N2SiTeTi9Zn2 (Pm-3m) was studied in ML-r²SCAN, where its formation energy equals -0.83 eV per atom. Ca2MnAs (R-3m) was studied in ML-r2SCAN+rVV10, where its formation energy equals -0.69 eV per atom. Within ML-r²SCAN, Pt6YZn (P4/mmm) is found to have a formation energy of -0.70 eV per atom. Within ML-r²SCAN, Ca5Pd4Pt (P4/mmm) is found to have a formation energy of -0.72 eV per atom. Within ML-HSE, Cd7O8Sr (P3m1) is found to have a formation energy of -1.24 eV per atom. In2Te5 (C2/c) was studied in ML-HSE, where its formation energy equals -0.29 eV per atom. C4ScTa3 (Pm-3m) was studied in ML-GGA-PBEsol, where its formation energy equals -0.75 eV per atom. Within ML-r2SCAN+rVV10, Ge4Nb5O10Se6Sr10 (C2/m) is found to have a formation energy of -2.32 eV per atom.